Q: What does ML-r2SCAN+rVV10 give for C15 YRh2(110) covered by orthorhombic NiSi(001), fit 4 (remark: this method failed a lab check)?
A: The work per unit area to separate the interface into two free surfaces is 4.12 J/m².

Task: estimate the ML-r2SCAN+rVV10 result for TiO2(110) (P4_2/mnm) covered by trigonal Ho2O2Se(01-11) (remark: this method failed a lab check).
Answer: work per unit area to separate the interface into two free surfaces 0.83 J/m²

Q: What does ML-r2SCAN+rVV10 give for cubic BeS(110) covered by pyrite-type PdSb2(100) (remark: this method failed a lab check)?
A: The work per unit area to separate the interface into two free surfaces is 0.26 J/m².

Q: What does ML-r2SCAN+rVV10 give for tetragonal AgLaOS(001) covered by trigonal La2O3(0001), fit 2 (remark: this method failed a lab check)?
A: The work per unit area to separate the interface into two free surfaces is 0.92 J/m².

Q: What does ML-r2SCAN+rVV10 give for cubic Rb2S(110) covered by orthorhombic ZrGeTe4(010), fit 3 (remark: this method failed a lab check)?
A: The work per unit area to separate the interface into two free surfaces is 0.35 J/m².

Q: What does ML-r2SCAN+rVV10 give for bcc Mo(110) covered by orthorhombic ZrGe2(010) (remark: this method failed a lab check)?
A: The work per unit area to separate the interface into two free surfaces is 4.26 J/m².

Task: estimate the ML-r2SCAN+rVV10 result for monoclinic HfO2(10-1) covered by tetragonal Hf3Te2(001) (remark: this method failed a lab check).
Answer: work per unit area to separate the interface into two free surfaces 0.49 J/m²

Task: estimate the ML-r2SCAN+rVV10 result for cubic GeTe(100) covered by fcc Pt(100) (remark: this method failed a lab check).
Answer: work per unit area to separate the interface into two free surfaces 2.97 J/m²